Compound; Symmetry; Case; Functional; Remark; Result
BiInO3; Pcca; (100) surface, from the bulk band edges; ML-hybrid DFT (HSE06); -; VBM depth below vacuum 6.4 eV
NaInSe₂ (101) surface; #122; from the bulk band edges; ML-r2SCAN+rVV10; -; VBM depth below vacuum 5.5 eV
TbErBi₆B₈O₂₄; #155; -; ML-hybrid DFT (HSE06); -; optical permittivity ε_opt 3.9
LaYBiTe; #187; -; ML-r2SCAN+rVV10; -; intraband plasma frequency 3.2 eV
rhombohedral LaAlO₃(011̄2) on top of cubic Rb₃AuO(100); -; -; ML-r2SCAN+rVV10 with HSE06 band edges; -; valence band offset Ev(LaAlO₃) − Ev(Rb₃AuO) -1.2 eV
Ba₃TeS₄I₂; #38; -; ML-hybrid DFT (HSE06); -; predicted bandgap energy 2.9 eV
amorphous Mo67Bi21Si12 oxide; -; -; ML-DFT (r2SCAN); a learned potential made the glass; static relative permittivity 14
Ni₂YSbO₆; #146; -; ML-r2SCAN+rVV10; -; shear modulus G 77 GPa
Sc₄C₃; #220; temperature: 300; ML-r2SCAN+rVV10; -; isotope-pure κph at T = 300 K, averaged over directions (BTE, r2SCAN) 12 W m⁻¹ K⁻¹
Al0.4375Ga0.5625As0.9375Sb0.0625/In0.125Ga0.875As on GaAs0.5P0.5(110); -; -; ML-HSE06 with spin–orbit coupling; this method failed a lab check; valence band offset Ev(Al₀.₄₃₇₅Ga₀.₅₆₂₅As₀.₉₃₇₅Sb₀.₀₆₂₅) − Ev(In₀.₁₂₅Ga₀.₈₇₅As) -0.2 eV
WTe₄Cl₆; #15; -; ML-r2SCAN+D4; -; formation energy -0.7 eV per atom
melt-quenched amorphous H₁₉Si₈₁ (2.046 g/cc); -; -; ML-r2SCAN+rVV10; a learned potential made the glass; modulus of elasticity in tension 84 GPa